Surrogate-model predictions

Calculations on the 1NN complex of Sn at a site normally held by C with one K atom in an interstitial position in diamond (C) with ML-HSE06 yield a neutral binding energy of -0.07 eV.
Calculations on Mo substituting for In immediately neighbouring a single Be interstitial in cubic In2O3 with ML-predicted HSE06 yield a binding energy for Mo_In(+1) + Be_i(+2) → Mo_In–Be_i(+3) of -0.71 eV.
With ML-predicted HSE06, we obtain for the Si_N-F_i pair in wurtzite GaN (P63mc) a binding energy (attraction positive) for Si_N(+5) + F_i(+1) → Si_N–F_i(+6) of 3.41 eV.
With ML-HSE06, we obtain for a Bi atom occupying a Ge site next to Ca replacing a Ge atom in diamond-cubic Ge (Fd-3m) a binding energy (positive if they attract) (Bi_Ge(+1) + Ca_Ge(0) → Bi_Ge–Ca_Ge(+1)) of 0.59 eV.